* Ge35Se23S42 glass (at.%): ML-r2SCAN (remark: a learned potential made the glass) static relative permittivity 7.41
* Ga19Nb9Se72 glass (at.%): ML-r2SCAN (remark: a learned potential made the glass) static relative permittivity 13.0
* SiO2–La2O3–K2O–Ga2O3 glass (52.9 mol% SiO2, 22.1 mol% La2O3, 14 mol% K2O, 11 mol% Ga2O3): ML-r2SCAN (remark: a learned potential made the glass) static relative permittivity 11.4
* SiO2–La2O3–K2O–P2O5 glass (63.9 mol% SiO2, 18.4 mol% La2O3, 12.2 mol% K2O, 5.4 mol% P2O5): ML-r2SCAN (remark: a learned potential made the glass) static relative permittivity 9.5
* In4As35Se61 glass (at.%): ML-r2SCAN (remark: a learned potential made the glass) static relative permittivity 12.4
* TiO2-GeO2-SiO2 glass (molar ratio 79:11:10): ML-r2SCAN (remark: a learned potential made the glass) static relative permittivity 21.4
* Sn40Ge28Se32 glass (at.%): ML-r2SCAN (remark: a learned potential made the glass) static relative permittivity 30.9
* amorphous La52Y44Zr4 oxide: ML-r2SCAN (remark: a learned potential made the glass) static relative permittivity 22.7
* amorphous W83Si17 oxide: ML-r2SCAN (remark: a learned potential made the glass) static relative permittivity 9.8
* Co32Si68 glass (at.%, ρ = 2.488 g/cm³): ML-r2SCAN (remark: a learned potential made the glass) static relative permittivity 18.7
* SiO2–ZrO2–SrO glass (73 mol% SiO2, 17 mol% ZrO2, 10 mol% SrO): ML-r2SCAN (remark: a learned potential made the glass) static relative permittivity 6.56
* ZrO2–TiO2–SrO glass (43 mol% ZrO2, 36 mol% TiO2, 21 mol% SrO): ML-r2SCAN (remark: a learned potential made the glass) static relative permittivity 21.1
* Hf0.79La0.11Si0.1O0.29N1.1 glass: ML-r2SCAN (remark: a learned potential made the glass) static relative permittivity 24.6
* HfO2–Al2O3–ZrO2–Sc2O3 glass (57.1 mol% HfO2, 15.5 mol% Al2O3, 23.8 mol% ZrO2, 3.6 mol% Sc2O3): ML-r2SCAN (remark: a learned potential made the glass) static relative permittivity 17.7
* La2O3–BaO–ZrO2 glass (37 mol% La2O3, 56.2 mol% BaO, 6.8 mol% ZrO2): ML-r2SCAN (remark: a learned potential made the glass) static relative permittivity 21.3
* ZrO2–Ta2O5 glass (88.9 mol% ZrO2, 11.1 mol% Ta2O5): ML-r2SCAN (remark: a learned potential made the glass) static relative permittivity 23.3
* Ta2O5–TiO2–ZrO2–HfO2 glass (29.9 mol% Ta2O5, 31.2 mol% TiO2, 27.3 mol% ZrO2, 11.7 mol% HfO2): ML-r2SCAN (remark: a learned potential made the glass) static relative permittivity 21.5
* amorphous Hf85Nb15 oxide: ML-r2SCAN (remark: a learned potential made the glass) static relative permittivity 20.0
* amorphous La93Al7 oxide: ML-r2SCAN (remark: a learned potential made the glass) static relative permittivity 25.9
* GeO2–TiO2–Ta2O5 glass (51.4 mol% GeO2, 36.9 mol% TiO2, 11.7 mol% Ta2O5): ML-r2SCAN (remark: a learned potential made the glass) static relative permittivity 12.3
* GeO2-SiO2-HfO2 glass (molar ratio 52:33:15): ML-r2SCAN (remark: a learned potential made the glass) static relative permittivity 6.20
* amorphous Ge56V15Ga6Se23: ML-r2SCAN (remark: a learned potential made the glass) static relative permittivity 21.1
* Al0.67Hf0.22Si0.11O1.11N0.37 glass: ML-r2SCAN (remark: a learned potential made the glass) static relative permittivity 11.3
* As36P20Te16S28 glass (at.%): ML-r2SCAN (remark: a learned potential made the glass) static relative permittivity 14.5